In place of calculations or measurements, all entries below give a machine-learned model's estimate of what the named method would yield. Some random noise has been added.

The estimated DFT-r2SCAN data give the work of adhesion (energy per area to part the interface into relaxed surfaces, leaving the impurity where the energy is lower) for the Sn(100)/ReB₂(112̄0) interface after the addition of magnesium impurities at 6.2e14 cm⁻² (remark: not checked against measurements) as about 1.4 J/m^2.
Within the estimated r2SCAN+rVV10 approximation, the separation energy per unit area (after relaxation, impurity kept on the side that minimizes the energy) for the Na(110)-on-Ti-terminated Ti₅Si₃(101̄1) interface carrying 3.3 atoms/nm² of oxygen (remark: this method has passed no lab check, and failed one on pairs that react) takes the value 0.82 J/m^2.
If you need the film-substrate work of separation (including relaxation, with the impurity remaining on the surface where it is more stable) for tetragonal zirconia-type HfO₂(101) coated with Pt(001), with carbon at 6.7 atoms per nm² at the boundary (remark: this method failed a lab check: a work of adhesion's change between two substrates), estimated r2SCAN+rVV10 gives 1.78 J/m^2.
Estimated r2SCAN+rVV10 | La(111)/VB(101) with magnesium at 1.75 monolayer coverage between film and substrate (remark: this method has passed no lab check, and failed one on pairs that react) | relaxed separation work (lower of the values for leaving the impurity on the film or on the substrate) | 1.9 J/m^2
At the estimated r2SCAN+rVV10 level, the relaxed film-substrate work of separation for the Na(110)/TiO2-terminated SrTiO₃(001) interface after the addition of hydrogen at 1.44 monolayer coverage (remark: this method failed a lab check: a work of adhesion's change between two substrates) is 1.0 J/m^2.
Estimated r2SCAN+rVV10 | a layer of Mg(0001) on a substrate of TiN(001) with 12.2 atoms/nm² of oxygen sandwiched between them (remark: this method has passed no lab check, and failed one on pairs that react) | work of separation after relaxation | 2.2 J/m^2
If you need the relaxed interfacial work of separation for the Rh(111)/LiTaO₃(101̄0) interface with 5.7e14 boron atoms per square centimetre (remark: this method failed a lab check: a work of adhesion's change between two substrates), estimated r2SCAN+rVV10 gives 2.27 J/m^2.
Result for Au(111) on YOF(0001) with 12.1 chlorine atoms per square nanometre where the two meet (remark: not checked against measurements), estimated DFT-r2SCAN level, work of separation (relaxed separated slabs minus the joined interface, per unit area, with the impurity on its preferred side): 0.1 J/m^2.
The relaxed interfacial work of separation for IrO₂(100) coated with Ag(111), with 1.1e15 atoms/cm² of silicon at the boundary (remark: this method has passed no lab check, and failed one on pairs that react), according to estimated r2SCAN+rVV10, is 2.1 J/m^2.
In this work, the interfacial work of separation for Ag(111) deposited over a sheet density of 7.2e14 titanium atoms per cm² on ε-TaN-type TaN(101̄1) (remark: this method has passed no lab check, and failed one on pairs that react) at the estimated r2SCAN+rVV10 level is 2.7 J/m^2.
[estimated r2SCAN+rVV10] The interfacial work of separation for Pb(111) deposited over nitrogen at 0.40 monolayer coverage on RuB₂(110) (remark: this method has passed no lab check, and failed one on pairs that react) is about 1.4 J/m^2.
